Compound & Symmetry & Functional & Infrared intensity sum [km/mol] \\
\hline
Zn2Hg2MgSe5 & I-4m2 & ML-r²SCAN+rVV10 and r²SCAN & 2090 \\
ZnIrAgSiTe4 & I-4 & ML-r²SCAN+rVV10 and r²SCAN & 1145 \\
Na12MgHgSe8 & Pbam & ML-r²SCAN+rVV10 and r²SCAN & 3001 \\
FeCr9V2Li3O22 & P6322 & ML-r²SCAN+U and HSE06 & 33215 \\